Estimates for ideal, clean interfaces

| Compound | Method | Remark | Result |
|---|---|---|---|
| I41/a CaWO4(001) on I-42m NiSi3P4(100) | ML-predicted r2SCAN+rVV10 | - | work of interfacial separation 0.41 J/m2 |
| P63/mmc TaS2(0001) on Pm-3m YB6(111) | ML-predicted r2SCAN+rVV10 | - | work of interfacial separation 1.17 J/m2 |
| P213 RuSi(100) on Fm-3m Cs2TeBr6(100) | ML-predicted r2SCAN+rVV10 | - | work of interfacial separation 0.36 J/m2 |
| Hf₂Te (001) (C2/m)/YCuS₂ (101) (Pnma) | ML-predicted r2SCAN+rVV10 | this method failed a lab check: work of separation | work of interfacial separation 0.76 J/m2 |
| PrBr₃ (101̄0) (P6₃/m)/RbPrSe₂ (101̄1) (R3̄m) | ML-predicted r2SCAN+rVV10 | - | work of interfacial separation 0.33 J/m2 |
| Hf (0001) (P6₃/mmc)/InN (112̄0) (P6₃mc) | ML-predicted r2SCAN+rVV10 | this method failed a lab check: work of separation | work of interfacial separation 4.82 J/m2 |
| Co (110) (Fm3̄m)/Sc₅Si₃ (101̄0) (P6₃/mcm) | ML-predicted r2SCAN+rVV10 | - | work of interfacial separation 3.99 J/m2 |
| CaTiO₃ (100) (Pnma)/BaSb₂O₆ (101̄1) (P3̄1m) | ML-predicted r2SCAN+rVV10 | - | work of interfacial separation 0.94 J/m2 |
| Fm-3m LaS(100) on R-3m NaHF2(01-12) | ML-predicted r2SCAN+rVV10 | this method failed a lab check: work of separation | work of interfacial separation 0.57 J/m2 |
| R-3m CuCrO2(1-102) on Ibam Na3AgO2(110) | ML-predicted r2SCAN+rVV10 | - | work of interfacial separation 1.53 J/m2 |
| Ag (111) (Fm3̄m)/BaCl₂ (001) (Pnma) | ML-predicted r2SCAN+rVV10 | this method failed a lab check: work of separation | work of interfacial separation 0.49 J/m2 |
| SrZrO₃ (100) (Pm3̄m)/ZnAl₂Te₄ (100) (I4̄) | ML-predicted r2SCAN+rVV10 | - | work of interfacial separation 0.39 J/m2 |
| ErSb (100) (Fm3̄m)/InBi (001) (P4/nmm) | ML-predicted r2SCAN+rVV10 | - | work of interfacial separation 0.55 J/m2 |
| Fm-3m YPo(100) on Im-3m Li(111) | ML-predicted r2SCAN+rVV10 | - | work of interfacial separation 0.67 J/m2 |
| P-31c Ti6O(10-10) on P213 CoSi(100) | ML-predicted r2SCAN+rVV10 | - | work of interfacial separation 4.02 J/m2 |
| baddeleyite-structured ZrO₂ (001) covered by Ce (001) | ML-predicted r2SCAN+rVV10 | this method failed a lab check: a work of adhesion's change between two substrates | work of separation (WoS) 2.09 J/m2 |